Approximate values: calculated results with some random noise added.

In approximate r2SCAN+rVV10, the work of separation W_sep associated with P-3m1 HfTe2(0001) on C2/m In2Ge2O7(110) (remark: this method failed a lab check: work of separation) is 0.07 J/m².
Note on V2AlC(0001)/trigonal SiO2(01-11) (remark: this method failed a lab check: work of separation): work of separation W_sep with approximate r2SCAN+rVV10 is about 2.1 J/m².
Based on approximate r2SCAN+rVV10, the work of separation W_sep for HfTe3(001)/LaMg3(100) is estimated at 1.5 J/m².
We consider MoP(0001)/Y2MoO6(110) (remark: this method failed a lab check: work of separation), for which the approximate r2SCAN+rVV10 work of separation W_sep is 1.80 J/m².
Here the work of separation W_sep for P63/mmc Ru(0001) on F-43m GaN(110) (remark: this method failed a lab check: work of separation) is given by approximate r2SCAN+rVV10 as 2.62 J/m².
With the approximate r2SCAN+rVV10 functional, the work of separation W_sep for Ag(111) in contact with LaAlO3(11−20) (remark: this method failed a lab check: a work of adhesion's change between two substrates) works out to about 0.80 J/m².
The approximate r2SCAN+rVV10 data give the work of separation W_sep for Rh(111) on N-ended Ta2N(−12−11) (ε-Fe2N structure) (remark: this method failed its lab check) as about 4.41 J/m².
Evaluating the work of separation W_sep for Y(0001) in contact with TiB(210) with approximate r2SCAN+rVV10 gives about 3.51 J/m².
At the approximate r2SCAN+rVV10 level, the work of separation W_sep for Ga(010) in contact with C-terminated WC(0001) is 3.56 J/m².
The work of separation W_sep that approximate r2SCAN+rVV10 assigns to Rb2PtS2(011)/CaGa4O7(110) is 0.74 J/m².
Note that the approximate r2SCAN+rVV10 work of separation W_sep for Pm-3m NbIr3(100) on Fm-3m AgBr(100) (remark: this method failed a lab check: work of separation) is about 2.14 J/m².
The work of separation W_sep that approximate r2SCAN+rVV10 assigns to Sc2S3(001)/rhombohedral GeTe(11-20) is about 0.13 J/m².
Our approximate r2SCAN+rVV10 estimate of the work of separation W_sep for TiO2(112) [I41/amd]/Si(100) is about 1.51 J/m².
Density functional theory with approximate r2SCAN+rVV10 puts the work of separation W_sep for LaGa2(10-11)/MgSiAs2(100) (remark: this method failed a lab check: work of separation) at 1.60 J/m².
The approximate r2SCAN+rVV10 value of the work of separation W_sep for NiAl(110)/Sr2Ru3O10(100) is about 1.72 J/m².
